# Output of a DFT surrogate for possibly hypothetical materials

[ML-QSGW] Y2Fe2TeWO12 in P42/mnm: estimated band gap = 5.14 eV